# Neural-network predictions for possibly hypothetical materials

| Crystal | Symmetry | System | Functional | Remark | Result |
|---|---|---|---|---|---|
| Li2Sm2Mo3Se6S20 | I-4, no. 82 | antisite Sm on the Li sublattice | ML-HSE06 | further charges may be stable; 4f levels left out | (+1/0) donor level above the valence band 1.46 eV |
| tetragonal CuAl2 (110) on orthorhombic BaPd (010) | - | - | ML-r²SCAN+rVV10 | this method failed a lab check | separation work 1.52 J m⁻² |
| TiC | Fm-3m, no. 225 | - | ML-r2SCAN | - | ω_p 3.98 eV |
| Li7Ca2ZrBi21I14O32 | P222_1, no. 17 | - | ML-HSE06 | - | predicted band gap 2.35 eV |
| LaAl0.25Sc0.75O3/KTaO3, (001) orientation, at the in-plane lattice constant of SrZr0.75Sn0.25O3 | - | - | an ML model of a dielectric-dependent hybrid+SOC | this method failed a lab check | ΔE_c (KTaO3 relative to LaAl0.25Sc0.75O3) -2.50 eV |
| Ca3SrMo4O16 | P1, no. 1 | - | ML-r2SCAN | - | total (electronic + ionic) dielectric constant 10.4 |
| amorphous Hf43Ge28In17Zr12 oxide | - | - | ML-r²SCAN with HSE06's shift | a learned potential made the glass; this method failed a lab check | predicted Tauc bandgap E_g 4.62 eV |
| Th3Tl3Bi7 | P-3m1, no. 164 | - | ML-PBEsol | - | predicted band gap 0.00 eV |
| Y2AuP2 | C2/m, no. 12 | - | ML-r²SCAN+rVV10 | - | formation energy from the elements -1.33 eV atom⁻¹ |
| Ba2Bi2O7 | Imma | - | ML-r2SCAN | - | formation energy from the elements -1.85 eV atom⁻¹ |
| CuInGeSe4 | I-4, no. 82 | substitutional F on the Se site, under the most favorable growth conditions for the defect | ML-r²SCAN+rVV10 with HSE06 band edges | further charges may be stable | formation energy ΔE_f with the Fermi level at the center of the bandgap 1.43 eV |
| RuSi2O6 | P-31m | (0001) surface | ML-r2SCAN | - | surface formation energy 1.63 J m⁻² |
| Ca2SiF8 | C2/m | F vacancy | ML-HSE06 | further charges may be stable | (+1/0) donor level above the valence band 7.27 eV |
| P-3m1 MgI2(01-11) on F-43m LiZnN(110) | - | - | ML-r²SCAN+rVV10 with HSE06 band edges | - | ΔE_v (MgI2 relative to LiZnN) -1.65 eV |
| YVIr | P-3m1, no. 164 | - | ML-r2SCAN | - | predicted band gap 0.00 eV |
| GeSn (Sn content 12.5%)/In0.25Ga0.75As0.125P0.875, (001) orientation, at the in-plane lattice constant of ZnSe | - | - | ML-HSE06+SOC | this method failed a lab check | ΔE_v (Ge0.875Sn0.125 relative to In0.25Ga0.75As0.125P0.875) 1.17 eV |
| MoNi | R-3m | (10-14) surface | ML-r2SCAN | - | E_vac − E_F 4.41 eV |
| ScPtAs | F-43m, no. 216 | As–Pt antisite pair, charge: 0 | ML-r2SCAN | - | energy required to interchange two atoms on nearby lattice sites 3.61 eV |
| N2S3O5 | P2_1/c, no. 14 | - | ML-HSE06 | - | predicted band gap 3.81 eV |
| a-Ta0.8Si0.2O2.4/SiGe | - | - | ML-r²SCAN with hybrid band edges | a learned potential made the glass; this method failed a lab check | ΔE_c (Ta0.8Si0.2O2.4 relative to SiGe) 1.04 eV |
| LiTi4N3 | P63/mmc | (10-12) surface | ML-r2SCAN | - | E_vac − E_F 3.23 eV |
| AgMg (110) on top of zinc blende-type BN (110) | - | - | ML-r²SCAN+rVV10 with HSE06 band edges | - | electron injection barrier 2.30 eV |
| non-crystalline SiLaON (27.5 at.% Si, 9.7 at.% La, 49.7 at.% O and 13.2 at.% N) | - | - | ML-HSE06 | a learned potential made the glass | predicted bandgap energy with band tails included 4.64 eV |
| In0.4375Ga0.5625As0.5P0.5/AlP, (001) orientation, at the in-plane lattice constant of GaAs | - | - | ML-HSE06+SOC | this method failed a lab check | ΔE_c (AlP relative to In0.4375Ga0.5625As0.5P0.5) -0.24 eV |